Estimates, from a fitted model

# ML-estimated Young's modulus [GPa]; ML-estimated Debye temperature Θ_D [K]; ML-estimated highest phonon frequency [cm-1]
Sn5Ni4As | 127 284 258
Zr0.74Nb0.26B | 379 654 658
Tm12Fe2.71Pb2.29 | 83 201 187
VRhP | 256 458 419
Ce0.18Ti0.18Ta0.43V0.21C | 374 516 775
HfCoBi | 178 284 213
BaZrWC3 | 197 379 872
TiCr12 (No. 139) | 280 579 388
ordered HfSn0.5Ge0.5 | 145 263 237
TiZnSb2Pd2 | 103 260 242
CuAg3Re3MoO16 | 41.4 211 1007
Cs2CdO2 | 35.0 169 454
Al2(MnSi)3 | 224 579 465
Al0.8Co6.32Ag0.528In0.352 | 170 381 332
Ti0.78Cr0.22 | 101 318 288
CuTi6BrS2 (No. 15) | 147 384 421
TiCo0.1928C0.7712 | 330 723 650
HfPdSb | 102 209 198
Sc0.01Ga0.99N | 272 624 691
Sc0.31Ho1.69Ge2O7 | 170 464 895
Lu0.11V0.89C | 415 786 761
TaC2 | 527 651 874
SrSnAs2O8 | 90 367 943
SnMn3Te4 | 44.5 174 179
SrCu9P4 | 110 297 338
AlCu2V | 153 364 315
NbTiNi | 170 346 311
ErScFe4 | 142 350 311
Hf0.95Pr0.05O1.943 | 245 456 759
PO2 | 43.7 350 1339
NdPr3(CoP)8 | 180 402 372
Fm-3m C4HfMoNbZr | 442 659 698